Calculated results with some random noise added

baddeleyite-type HfO2, interstitial H paired with one N atom in an interstitial position at nearest-neighbour distance
functional: approximate HSE06
remark: H_i–N_i can rearrange into a lower defect; N_i can rearrange into a lower defect
energy lowering upon pairing, H_i(+1) + N_i(-1) → H_i–N_i(0): 0.7 eV

diamond (C), nearest-neighbor pair of a vacancy on the C site and As on the C site
functional: approximate HSE06
pair binding energy for a Fermi level at the conduction band's bottom: 11.01 eV

germanium, C_Ge substitution paired with a fluorine atom at an interstitial site
functional: approximate HSE06
binding energy in the neutral charge state: -0.21 eV

wurtzite AlN, B_Al-Ca_Al pair
functional: approximate HSE06
binding energy of the pair in charge state 0: 0.78 eV